| crystal | theory | remark | electron barrier from the first layer into the second [eV] |
|---|---|---|---|
| Al0.625Ga0.375As0.4375P0.5625/GaAs1−xSbx (x = 0.125) heterojunction grown on InP(001) | ML-HSE06 + spin-orbit coupling | this method failed a lab check | -0.27 |
| In0.625Al0.0625Ga0.3125As/In0.125Al0.75Ga0.125As0.625Sb0.375 heterojunction grown on InAs(001) | ML-HSE06 + spin-orbit coupling | this method failed a lab check | 0.99 |
| Al0.9375Ga0.0625As0.625P0.375/AlxGa1−xP (x = 0.8125) heterojunction grown on GaAs(001) | ML-HSE06 + spin-orbit coupling | this method failed a lab check | -0.21 |
| AlAs1−xPx (x = 0.5)/AlxGa1−xP (x = 0.3125) heterojunction grown on GaAs(001) | ML-HSE06 + spin-orbit coupling | this method failed a lab check | 0.08 |
| ZnS1−xTex (x = 0.3125)/AlxGa1−xAs (x = 0.4375) heterojunction grown on Ge(110) | ML-HSE06 + spin-orbit coupling | this method failed a lab check | 0.37 |
| InxAl1−xP (x = 0.3125)/InxGa1−xAs (x = 0.125) heterojunction grown on GaAs(001) | ML-HSE06 + spin-orbit coupling | this method failed a lab check | -0.14 |
| InxAl1−xP (x = 0.5625)/AlAs1−xPx (x = 0.375) heterojunction grown on Ge(001) | ML-HSE06 + spin-orbit coupling | this method failed a lab check | -0.26 |
| Ge1−xSnx (x = 0.09375)/GaAs1−xPx (x = 0.9375) heterojunction grown on GaAs(001) | ML-HSE06 + spin-orbit coupling | this method failed a lab check | 0.08 |
| In0.3125Ga0.6875As/In0.75Al0.25P on GaAs(110) | ML-HSE06 + spin-orbit coupling | this method failed a lab check | 0.41 |
| InxGa1−xAs (x = 0.875)/In0.125Al0.875As0.0625Sb0.9375 heterojunction grown on GaSb(001) | ML-HSE06 + spin-orbit coupling | this method failed a lab check | 1.41 |
| InxGa1−xAs (x = 0.875)/InxGa1−xP (x = 0.5) heterojunction grown on Ge(110) | ML-HSE06 + spin-orbit coupling | this method failed a lab check | 0.70 |
| InxGa1−xN (x = 0.25)/AlxGa1−xN (x = 0.5625) heterojunction grown on Al0.5625Ga0.4375N(0001) | ML-HSE06 + spin-orbit coupling | this method failed a lab check | 1.39 |
| Al0.5Ga0.5As0.125P0.875/ZnxCd1−xS (x = 0.625) heterojunction grown on GaP(001) | ML-HSE06 + spin-orbit coupling | this method failed a lab check | -0.20 |
| InAs/In0.8125Al0.0625Ga0.125As0.9375Sb0.0625 heterojunction grown on GaSb(001) | ML-HSE06 + spin-orbit coupling | this method failed a lab check | 0.08 |
| InxAl1−xP (x = 0.25)/InxGa1−xP (x = 0.6875) heterojunction grown on GaAs(001) | ML-HSE06 + spin-orbit coupling | this method failed a lab check | 0.02 |
| In0.3125Al0.0625Ga0.625As0.6875Sb0.3125/In0.0625Al0.9375As0.5625Sb0.4375 on GaSb(001) | ML-HSE06 + spin-orbit coupling | this method failed a lab check | 0.75 |
| AlAs/In0.0625Ga0.9375As0.9375P0.0625 heterojunction grown on GaAs(001) | ML-HSE06 + spin-orbit coupling | this method failed a lab check | -0.13 |
| InxGa1−xAs (x = 0.875)/InxAl1−xAs (x = 0.5625) heterojunction grown on InP(110) | ML-HSE06 + spin-orbit coupling | this method failed a lab check | 0.54 |
| In0.125Al0.1875Ga0.6875Sb/AlSb heterojunction grown on GaSb(110) | ML-HSE06 + spin-orbit coupling | this method failed a lab check | 0.28 |
| In0.25Al0.75As0.75Sb0.25/CdSe heterojunction grown on InP(001) | ML-HSE06 + spin-orbit coupling | this method failed a lab check | -1.06 |
| In0.6875Ga0.3125As0.625P0.375/Al0.625Ga0.375As0.625Sb0.375 heterojunction grown on InP(001) | ML-HSE06 + spin-orbit coupling | this method failed a lab check | 0.88 |
| Zn0.125Cd0.5Mg0.375S0.4375Se0.5625/CdxMg1−xSe (x = 0.8125) heterojunction grown on AlSb(001) | ML-HSE06 + spin-orbit coupling | this method failed a lab check | -0.29 |
| In0.5Ga0.5As0.9375P0.0625/In0.375Ga0.625As0.75Sb0.25 heterojunction grown on InP(001) | ML-HSE06 + spin-orbit coupling | this method failed a lab check | 0.07 |
| AlP1−xSbx (x = 0.625)/In0.25Al0.5625Ga0.1875As heterojunction grown on In0.25Al0.75As(001) | ML-HSE06 + spin-orbit coupling | this method failed a lab check | 0.05 |